Machine-learning estimates, not calculations

- RhSi(111)/PtSe2(0001) junction: ML-estimated r2SCAN+rVV10 work of separation 1.79 J/m²